Estimated by a model fitted to DFT

With ML-predicted r2SCAN+rVV10, we obtain for a tetragonal TaAs(103)/hexagonal YCu₅(101̄0) stack a work of separation of 2.43 J/m².
Calculations on a rhombohedral B(101̄1)/rhombohedral ZnTiO₃(0001) stack with ML-predicted r2SCAN+rVV10 yield a work of separation of 3.09 J/m².
Calculations on a cubic HfMo₂(100)/hexagonal Hf(0001) stack with ML-predicted r2SCAN+rVV10 yield a work of separation of 4.27 J/m².
With ML-predicted r2SCAN+rVV10, we obtain for an orthorhombic BaPd(010)/orthorhombic SiB₃(100) stack (remark: this method failed a lab check: work of separation) a work of separation of 2.25 J/m².
Calculations on a cubic Rh(111)/hexagonal YbSi₂(101̄1) stack with ML-predicted r2SCAN+rVV10 yield a work of separation of 3.81 J/m².
With ML-predicted r2SCAN+rVV10, we obtain for a tetragonal In(110)/cubic ThP(100) stack a work of separation of 1.12 J/m².
With ML-predicted r2SCAN+rVV10, we obtain for Ta-ended Ta₂N(101̄1) covered by Sc(0001) (remark: this method has passed no lab check, and failed one on pairs that react) a work of separation of 3.99 J/m².
Calculations on a cubic HoTl(100)/hexagonal NbAu₂(112̄0) stack with ML-predicted r2SCAN+rVV10 yield a work of separation of 3.4 J/m².
Calculations on PtSi(210) covered by Na(110) with ML-predicted r2SCAN+rVV10 (remark: this method has passed no lab check, and failed one on pairs that react) yield a work of separation of 1.66 J/m².
With ML-predicted r2SCAN+rVV10, we obtain for a rhombohedral LaAlO₃(011̄2)/orthorhombic MgGeN₂(010) stack a work of separation of 1.75 J/m².
Calculations on a hexagonal NiSb(101̄0)/tetragonal Mo₅Si₃(100) stack with ML-predicted r2SCAN+rVV10 yield a work of separation of 2.55 J/m².
Calculations on P63/mmc La(0001) on P63/mmc AuSn(0001) with ML-predicted r2SCAN+rVV10 yield a work of separation of 3.2 J/m².
Calculations on a hexagonal Lu(101̄1)/hexagonal LiPd(101̄1) stack with ML-predicted r2SCAN+rVV10 yield a work of separation of 2.72 J/m².
Calculations on an orthorhombic Sr₂Si(001)/cubic ZnS(100) stack with ML-predicted r2SCAN+rVV10 yield a work of separation of 1.56 J/m².
Calculations on a cubic YPt₂(110)/rhombohedral AgScO₂(0001) stack with ML-predicted r2SCAN+rVV10 (remark: this method failed a lab check: work of separation) yield a work of separation of 3.02 J/m².
With ML-predicted r2SCAN+rVV10, we obtain for Pmmn TaNi3(010) on I4/m Nb4N5(001) a work of separation of 4.23 J/m².
Calculations on a cubic NdZn(110)/cubic K₂O(110) stack with ML-predicted r2SCAN+rVV10 (remark: this method failed a lab check: work of separation) yield a work of separation of 1.39 J/m².
Calculations on a tetragonal TaTe₄(110)/cubic KBr(110) stack with ML-predicted r2SCAN+rVV10 (remark: this method failed a lab check: work of separation) yield a work of separation of 0.21 J/m².
With ML-predicted r2SCAN+rVV10, we obtain for a cubic LaSe(100)/cubic RuTe₂(100) stack (remark: this method failed a lab check: work of separation) a work of separation of 1.25 J/m².
Calculations on an orthorhombic PbBr₂(001)/hexagonal Sc₂O₂S(0001) stack with ML-predicted r2SCAN+rVV10 yield a work of separation of 0.28 J/m².
Calculations on P4/nmm PrSF(001) on P63/mmc WSe2(0001) with ML-predicted r2SCAN+rVV10 yield a work of separation of 0.3 J/m².
Calculations on a cubic AuZn(110)/cubic LaNi₂(110) stack with ML-predicted r2SCAN+rVV10 yield a work of separation of 2.89 J/m².
Calculations on Li-ended LiAlO₂(101) covered by Ag(001) with ML-predicted r2SCAN+rVV10 (remark: this method failed a lab check: a work of adhesion's change between two substrates) yield a work of separation of 0.5 J/m².
Calculations on Pnma Nb2C(100) on P-62m Pt2Ge(10-11) with ML-predicted r2SCAN+rVV10 yield a work of separation of 4.14 J/m².
Calculations on a cubic Rb₂SnCl₆(100)/tetragonal Ba₄As₂O(001) stack with ML-predicted r2SCAN+rVV10 yield a work of separation of 0.29 J/m².
Calculations on a cubic CoSi(110)/hexagonal C(0001) stack with ML-predicted r2SCAN+rVV10 yield a work of separation of 0.34 J/m².
With ML-predicted r2SCAN+rVV10, we obtain for an orthorhombic NiSi(011)/cubic TmMg(110) stack a work of separation of 3.46 J/m².
With ML-predicted r2SCAN+rVV10, we obtain for Pm-3m LaSn3(100) on R-3c LaCuO3(01-12) a work of separation of 4.62 J/m².
Calculations on an orthorhombic ZrSi₂(001)/tetragonal Si₃Ge(112) [diamond structure (110)] stack with ML-predicted r2SCAN+rVV10 (remark: this method failed a lab check: work of separation) yield a work of separation of 1.95 J/m².
With ML-predicted r2SCAN+rVV10, we obtain for a hexagonal Sc₅Ge₃(0001)/tetragonal Co₂B(101) stack a work of separation of 3.39 J/m².
With ML-predicted r2SCAN+rVV10, we obtain for a tetragonal MoO₂(101)/tetragonal CoPt(100) stack a work of separation of 2.54 J/m².
Calculations on Fe(110) on LiTaO3(10−10) (lithium niobate structure) with ML-predicted r2SCAN+rVV10 (remark: this method failed a lab check: a work of adhesion's change between two substrates) yield a work of separation of 1.51 J/m².